These calculated values have been blurred a little, so none is exact

| Formula | Space group | System | Functional | (−2/−1) charge transition level below the CBM [eV] |
|---|---|---|---|---|
| monoclinic HfO2 | P2_1/c | Sc–vacancy defect pair (Sc(Hf)–Va(O)) | approximate HSE | 0.26 |